Surrogate-model predictions (not calculations):

ML-DFT (r2SCAN) run on monoclinic Zn15Cd7Si7Te8S21 (#8) finished: Eb (hole polaron) = 37 meV
ML-r²SCAN+rVV10 run on LiTlSe (Pnma) finished: electron effective mass along c = 0.42 m_e